Within ML-r2SCAN+rVV10, Mg3TeSe2 in #164 is found to have an estimated band gap of 1.05 eV.

The (101) face of PbCu2PtSe2 in #44 was studied in ML-RPBE, where its CO adsorption energy using the revised PBE functional of Hammer, Hansen and Nørskov equals -1.03 eV.

Within ML-HSE06, Mg4HfN4 in #15 is found to have an electronic dielectric constant of 5.06.

Within ML-r2SCAN with HSE06 band edges, V_H in CsRbBeH4 in #186 (remark: further charges may be stable) is found to have a trap level Et − Ev (+1/0) of 3.11 eV.